Predictions of a model fitted to DFT (not calculations):

compound, space group, theory, estimated bandgap [eV]
Pb₃NiOs₂O₉ (lead nickel osmium oxide), P-3m1, ML-HSE06 hybrid DFT, 1.40